Formula  Space group  System  Functional  Remark  Result
CaMnZnN2  P2/m  (11-1) surface  ML-DFT-r2SCAN  -  surface energy 0.97 J/m2
Rb3(B12H12)Br  R-3m  (0001) surface  ML-DFT-r2SCAN  -  ionization energy 6.28 eV
CaCuP  P6_3/mmc  magnesium-for-copper substitution, in the growth that favours it most  ML-r2SCAN with HSE06 band edges  further charges may be stable  formation energy with Fermi level in mid gap 1.45 eV
crystalline Hf3AlC4 on amorphous HfO2 with 4.5 O/nm² between them  -  -  ML-DFT-r2SCAN  a learned potential made the glass  unrelaxed work of separation 3.66 J/m²
a-Hf0.71W0.18Y0.11O0.673N0.968  -  -  ML-r2SCAN+rVV10  a learned potential made the glass  Young's modulus 149 GPa
Sc2PuSe  Cmcm  -  ML-DFT-r2SCAN  -  energy of formation -0.98 eV/atom
bilayer FeC2N2S2  -  -  ML-r2SCAN+rVV10  this method failed a lab check  work of separation 0.217 J/m²
Sr2PtTeO6  C2/m  at 300 K  ML-DFT-r2SCAN  -  isotopically pure lattice thermal conductivity 6.4 W/(m K)
Ta  Im-3m  dilute Ge solute  ML-DFT-r2SCAN  -  heat of solution from its element -0.56 eV
Ca2CeO3  P6_3/mmc  (21-30) surface  ML-DFT-r2SCAN  -  work function 2.72 eV
K2GeP2  Ibam  -  ML-r2SCAN+rVV10  without LO-TO splitting  top optical phonon 367 cm-1
AcGdSi3O9  P-42_1m  -  ML-DFT-r2SCAN  -  electronic permittivity by r2SCAN 3.02